Estimated by a model fitted to DFT

When Fe on Al's site next to Se on N's site in wurtzite AlN in P63mc is calculated with estimated HSE, the pairing energy for neutral defects (positive means attraction) is 3.15 eV.
We ran ML-estimated HSE on the oxygen–cadmium complex (Oᵢ–Cd_Hf) in baddeleyite-type HfO₂ and found that its pairing energy for Cd_Hf (q = -1) + Oᵢ (q = 0) ⇌ (Cd_Hf–Oᵢ) (q = -1) (positive means attraction) is 0.88 eV.